crystal & space group & theory & volume per atom [A^3/atom] \\
\hline
tetragonal AlPd$_2$Sb$_2$Zr & No. 122 & ML-DFT-r2SCAN & 21 \\
trigonal GaSc$_3$Te$_4$ & No. 143 & ML-DFT-r2SCAN & 28 \\